| crystal | space group | system | functional | remark | result |
|---|---|---|---|---|---|
| La2CuO4 | Cmce | neutral O vacancy, O-rich | ML-r2SCAN | - | defect formation energy 3.02 eV |
| Hf2TiGa | Pmma | - | ML-r2SCAN | - | energy of formation -0.27 eV per atom |
| Co₅Zn(221) surface | Cmmm | - | ML-r2SCAN | - | work function 4.86 eV |
| GaGe₂ | Fddd | - | ML-r2SCAN | without LO-TO splitting | top optical phonon 249 cm⁻¹ |
| P-421c Pd4S(100) on F-43m CdSe(110) | - | - | ML-r2SCAN+rVV10 with HSE06 band edges | this method failed a lab check | electron barrier 0.07 eV |
| InAs₀.₆₈₇₅P₀.₃₁₂₅/AlSb on a (001) GaP₀.₁₈₇₅Sb₀.₈₁₂₅ substrate | - | - | ML-HSE06+SOC | this method failed a lab check | electron barrier from the first layer into the second 1.06 eV |
| La₂Y₃Mg₈In₂ | I4̄2m | - | ML-PBEsol | - | shear modulus 25.1 GPa |
| a-SiO₂/thallium oxide/a-HfO₂ heterostructure with an interlayer cation sheet density of 10.9×10¹⁴ cm⁻² | - | - | ML-r2SCAN | a learned potential made the glass; this method failed a lab check; the HfO2 is largely crystalline | threshold shift -1.157 V |
| PbHfO₃/La₀.₅Y₀.₅ScO₃ on a (001) SrTiO₃ substrate | - | - | an ML model of a dielectric-dependent hybrid+SOC | this method failed a lab check | electron barrier from the first layer into the second 2.49 eV |
| Nb₃Se₅Br₇ | P2₁/m | - | ML-r2SCAN+rVV10 | - | hole mass 3.5 m_e |
| Hg0.3125Cd0.125Mg0.5625S0.4375Se0.5625/In0.75Al0.25As on InP(001) | - | - | ML-HSE06+SOC | this method failed a lab check | hole barrier from the first layer into the second -1.13 eV |
| TaP3 | Imm2 | - | ML-r2SCAN | - | plasma frequency 1.52 eV |
| NaNd₃V₃IO₁₄ | P1 | - | ML-PBE0 | 4f levels left out | predicted band gap 3.95 eV |
| Zr9InS3 | Pnma | - | ML-r2SCAN | - | mean linear thermal expansion at 300 K 8.5 ppm/K |
| K₄Si₅Ge₅Pd₂O₂₄(010) surface | Cc | - | ML-r2SCAN | - | surface energy 1.05 J/m² |
| cubic SiGe(110) with a cubic MgO(100) overlayer | - | - | ML-r2SCAN+rVV10 | this method failed a lab check | work of separation 0.36 J/m² |
| Sc₂BiIrF₁₂ | R3̄ | - | ML-r2SCAN | - | hole mass 22.3 m_e |
| InAs₀.₉₃₇₅Sb₀.₀₆₂₅/In₀.₆₈₇₅Al₀.₁₂₅Ga₀.₁₈₇₅As₀.₁₈₇₅P₀.₈₁₂₅ on a (001) InP substrate | - | - | ML-HSE06+SOC | this method failed a lab check | electron barrier from the first layer into the second 0.60 eV |
| amorphous Si51Y45Sc4 oxide | - | - | an ML model of a learned potential | - | density 3.74 g/cm³ |
| Ru3Al2Ge | Cmmm | neutral Ge vacancy, Ge-rich | ML-r2SCAN | - | defect formation energy 2.93 eV |
| V₂Cd₉Hg₆Te₁₂Se₁₂ | Ima2 | - | ML-GW (G0W0@HSE06) | - | predicted band gap 1.20 eV |
| Hf₃Mn₂Sn₂ | I4/mmm | - | ML-r2SCAN | - | energy of formation -0.22 eV per atom |
| non-crystalline Sb-Se-Ge (28 at.% Se and 24 at.% Ge, balance Sb) | - | - | ML-r2SCAN+rVV10 | a learned potential made the glass | Young's modulus 32.1 GPa |
| Sn₂GeRuS₄ | Cmc2₁ | - | ML-r2SCAN+rVV10 | - | bulk modulus 53 GPa |